Task: estimate the ML-DFT-r2SCAN result for orthorhombic Mg4Zn3MoO10 (Cmcm, No. 63) (at 300 K).
Answer: isochoric heat capacity Cv 3.0 MJ/(m³ K)

Q: What does ML-DFT-r2SCAN give for rhombohedral K2Na2CdSbAs (R3m, No. 160) (at 300 K)?
A: The isochoric heat capacity Cv is 1.2 MJ/(m³ K).

Task: estimate the ML-DFT-r2SCAN result for monoclinic LaPO3 (P2_1/m, No. 11) (at 300 K).
Answer: isochoric heat capacity Cv 2.3 MJ/(m³ K)

Q: What does ML-DFT-r2SCAN give for spinel mercury indium sulfide (at 300 K)?
A: The isochoric heat capacity Cv is 1.6 MJ/(m³ K).

Task: estimate the ML-r²SCAN+U result for rhombohedral La7Al7O30 (R-3, No. 148) (at 300 K).
Answer: isochoric heat capacity Cv 2.6 MJ/(m³ K)

Task: estimate the ML-r²SCAN+rVV10 result for monoclinic Ba2Ca5Mg5S12 (C2/m, No. 12) (at 300 K).
Answer: isochoric heat capacity Cv 1.6 MJ/(m³ K)

Q: What does ML-DFT-r2SCAN give for monoclinic B2Ag2S3 (C2/m, No. 12) (at 300 K)?
A: The isochoric heat capacity Cv is 1.8 MJ/(m³ K).

Task: estimate the ML-DFT-r2SCAN result for cubic RhSbO (P2_13, No. 198) (at 300 K).
Answer: isochoric heat capacity Cv 2.3 MJ/(m³ K)

Task: estimate the ML-r²SCAN+rVV10 result for tetragonal Bi7BO8F8 (P4/nmm, No. 129) (at 300 K).
Answer: isochoric heat capacity Cv 2.5 MJ/(m³ K)

Q: What does ML-r²SCAN+rVV10 give for BeIn4As4Se (R3m) (at 300 K)?
A: The isochoric heat capacity Cv is 1.5 MJ/(m³ K).

Q: What does ML-r²SCAN+U give for InMoO3 (R-3) (at 300 K)?
A: The isochoric heat capacity Cv is 2.6 MJ/(m³ K).

Task: estimate the ML-DFT-r2SCAN result for monoclinic NaClF6 (C2/m, No. 12) (at 300 K).
Answer: isochoric heat capacity Cv 2.4 MJ/(m³ K)

Task: estimate the ML-DFT-r2SCAN result for monoclinic YBi2PuO8 (C2/m, No. 12) (at 300 K).
Answer: isochoric heat capacity Cv 2.3 MJ/(m³ K)

Task: estimate the ML-r²SCAN+rVV10 result for tetragonal Sr4HgS5 (I4/mmm, No. 139) (at 300 K).
Answer: isochoric heat capacity Cv 1.5 MJ/(m³ K)

Task: estimate the ML-r²SCAN+rVV10 result for Y2MgZrHg4Se10 (Cc) (at 300 K).
Answer: isochoric heat capacity Cv 1.5 MJ/(m³ K)

Task: estimate the ML-DFT-r2SCAN result for Cd4Te3Se (Pmm2) (at 300 K).
Answer: isochoric heat capacity Cv 1.2 MJ/(m³ K)

Task: estimate the ML-DFT-r2SCAN result for trigonal Cu10S2I3Br5 (P3m1, No. 156) (at 300 K).
Answer: isochoric heat capacity Cv 1.7 MJ/(m³ K)

Task: estimate the ML-r²SCAN+rVV10 result for orthorhombic La2Te3 (lanthanum sesquitelluride) (Fddd, No. 70) (at 300 K).
Answer: isochoric heat capacity Cv 1.0 MJ/(m³ K)

Q: What does ML-r²SCAN+rVV10 give for monoclinic LiSrB3S6 (Cc, No. 9) (at 300 K)?
A: The isochoric heat capacity Cv is 1.5 MJ/(m³ K).

Q: What does ML-r²SCAN+rVV10 give for AlOF (Pca21) (at 300 K)?
A: The isochoric heat capacity Cv is 2.7 MJ/(m³ K).

Task: estimate the ML-DFT-r2SCAN result for triclinic Ti3In9W4N21 (P-1, No. 2) (at 300 K).
Answer: isochoric heat capacity Cv 2.2 MJ/(m³ K)

Q: What does ML-r²SCAN+U give for Ga2InNbO8 (Cmmm) (at 300 K)?
A: The isochoric heat capacity Cv is 2.9 MJ/(m³ K).

Task: estimate the ML-r²SCAN+rVV10 result for monoclinic Al4Sb2Te3 (C2/m, No. 12) (at 300 K).
Answer: isochoric heat capacity Cv 1.2 MJ/(m³ K)

Task: estimate the ML-r²SCAN+rVV10 result for orthorhombic ZrAs2S7 (Fddd, No. 70) (at 300 K).
Answer: isochoric heat capacity Cv 1.5 MJ/(m³ K)

Q: What does ML-r²SCAN+rVV10 give for triclinic Y5InTe9 (P1, No. 1) (at 300 K)?
A: The isochoric heat capacity Cv is 1.2 MJ/(m³ K).

Q: What does ML-r²SCAN+U give for monoclinic MgMnP4O12 (C2/c, No. 15) (at 300 K)?
A: The isochoric heat capacity Cv is 2.1 MJ/(m³ K).

Q: What does ML-r²SCAN+U give for trigonal Mg2CoSbO6 (P-3m1, No. 164) (at 300 K)?
A: The isochoric heat capacity Cv is 2.8 MJ/(m³ K).

Task: estimate the ML-r²SCAN+rVV10 result for tetragonal Mg5P2Te2 (P-4m2, No. 115) (at 300 K).
Answer: isochoric heat capacity Cv 1.4 MJ/(m³ K)

Task: estimate the ML-DFT-r2SCAN result for cubic Sr8As4Se (F-43m, No. 216) (at 300 K).
Answer: isochoric heat capacity Cv 1.0 MJ/(m³ K)

Q: What does ML-r²SCAN+rVV10 give for monoclinic SeCaAs2 (C2/c, No. 15) (at 300 K)?
A: The isochoric heat capacity Cv is 1.6 MJ/(m³ K).

Q: What does ML-r²SCAN+rVV10 give for orthorhombic Na6U2Pb4S15 (Ibca, No. 73) (at 300 K)?
A: The isochoric heat capacity Cv is 1.6 MJ/(m³ K).

Q: What does ML-r²SCAN+U give for monoclinic Sr2LuFeO5 (P2_1/c, No. 14) (at 300 K)?
A: The isochoric heat capacity Cv is 2.3 MJ/(m³ K).